Machine-learning estimates, not calculations

With ML-predicted r2SCAN+rVV10, we obtain for CsCl-type TbZn (100) on a tetragonal Y$_{2}$Ge$_{2}$O$_{7}$ (001) substrate (remark: this method failed a lab check: work of separation) a work of separation of 2.18 J/m².
Calculations on Fm-3m Co2FeAl(110) on P4/mmm CoPt(100) with ML-predicted r2SCAN+rVV10 yield a work of separation of 4.05 J/m².
Calculations on tetragonal CsN$_{3}$ (110) on a cubic Li$_{2}$Te (111) substrate with ML-predicted r2SCAN+rVV10 yield a work of separation of 0.28 J/m².
Calculations on cubic BaO (100) on a monoclinic HfS$_{3}$ (001) substrate with ML-predicted r2SCAN+rVV10 yield a work of separation of 0.39 J/m².
Calculations on Al(001) on Ca-ended CaZrO3(010) (orthorhombic perovskite structure) with ML-predicted r2SCAN+rVV10 (remark: this method failed a lab check: a work of adhesion's change between two substrates) yield a work of separation of 1.23 J/m².
Calculations on Fd-3m ZrW2(110) on Pnma HfSi(110) with ML-predicted r2SCAN+rVV10 yield a work of separation of 4.75 J/m².
With ML-predicted r2SCAN+rVV10, we obtain for orthorhombic Bi$_{2}$O$_{2}$S (110) on a cubic Ge (100) substrate a work of separation of 0.83 J/m².
Calculations on tetragonal Mo$_{3}$B$_{2}$ (100) on a tetragonal Hf$_{3}$Si$_{2}$ (111) substrate with ML-predicted r2SCAN+rVV10 yield a work of separation of 4.52 J/m².
With ML-predicted r2SCAN+rVV10, we obtain for P-3m1 Co2AlSi2(01-11) on Fm-3m CaS(100) (remark: this method failed a lab check: work of separation) a work of separation of 0.67 J/m².
Calculations on fcc Al (100) on a monoclinic Ni$_{3}$Sn$_{4}$ (100) substrate with ML-predicted r2SCAN+rVV10 yield a work of separation of 2.84 J/m².
Calculations on C15 HfMo$_{2}$ (100) on a tetragonal TiAl (001) substrate with ML-predicted r2SCAN+rVV10 yield a work of separation of 4.7 J/m².
With ML-predicted r2SCAN+rVV10, we obtain for P63/mmc VP(10-10) on Pbcn Mo2C(010) a work of separation of 3.6 J/m².
Calculations on hexagonal Pm (0001) on a monoclinic Nb$_{6}$C$_{5}$ (11$\bar{1}$) substrate with ML-predicted r2SCAN+rVV10 yield a work of separation of 3.22 J/m².
With ML-predicted r2SCAN+rVV10, we obtain for tetragonal CoPt (001) on a tetragonal YSi$_{2}$ (001) substrate a work of separation of 4.06 J/m².
Calculations on C15 YNi$_{2}$ (110) on an orthorhombic Ti$_{9}$Se$_{2}$ (010) substrate with ML-predicted r2SCAN+rVV10 yield a work of separation of 3.06 J/m².
With ML-predicted r2SCAN+rVV10, we obtain for fcc Cu (100) on an orthorhombic Bi$_{2}$SiO$_{5}$ (110) substrate (remark: this method failed a lab check: work of separation) a work of separation of 1.06 J/m².
With ML-predicted r2SCAN+rVV10, we obtain for Pm-3m NdB6(111) on P4/mmm Sr2Nb5O9(001) a work of separation of 1.22 J/m².
Calculations on tetragonal HfH$_{2}$ (112) on a cubic Mo$_{3}$Ge (100) substrate with ML-predicted r2SCAN+rVV10 yield a work of separation of 4.06 J/m².
With ML-predicted r2SCAN+rVV10, we obtain for rhombohedral B$_{6}$As (01$\bar{1}$2) on an orthorhombic AlGaN$_{2}$ (110) [wurtzite (10-10)] substrate a work of separation of 2.92 J/m².
With ML-predicted r2SCAN+rVV10, we obtain for P42/mnm CrO2(100) on P3121 GeO2(01-11) (remark: this method failed a lab check: work of separation) a work of separation of 1.88 J/m².
With ML-predicted r2SCAN+rVV10, we obtain for cubic FeNi$_{3}$ (100) on a trigonal SrZn$_{2}$P$_{2}$ (0001) substrate (remark: this method failed a lab check: work of separation) a work of separation of 2.68 J/m².
With ML-predicted r2SCAN+rVV10, we obtain for Pm-3m YAg(100) on Pm-3m Cu3Au(110) a work of separation of 3.64 J/m².
Calculations on Pm-3m YPd3(111) on R-3c InF3(01-12) with ML-predicted r2SCAN+rVV10 (remark: this method failed a lab check: work of separation) yield a work of separation of 1.64 J/m².
Calculations on P42/mnm RuO2(100) on R3c BiAlO3(11-20) with ML-predicted r2SCAN+rVV10 (remark: this method failed a lab check: work of separation) yield a work of separation of 2.63 J/m².